Estimates, from a fitted model

Columns: ML-estimated formation enthalpy [eV/atom]; ML-estimated volume per atom [Å³]
O4CaU, -3.4 13.30
PuGe, -0.74 23.1
Bi2U2O9, -2.6 14.94
UMo2, 0.04 18.55
ThTe2O6, -2.2 15.14
Np2S5, -1.5 20.9
ThSb2O7, -2.3 13.29
La3PaAl18, -0.34 20.3